# Surrogate-model predictions for possibly hypothetical materials

ML-DFT-HSE06 predicts that AuInTe2 (space group P42/mbc) has a predicted band-gap energy of 1.06 eV.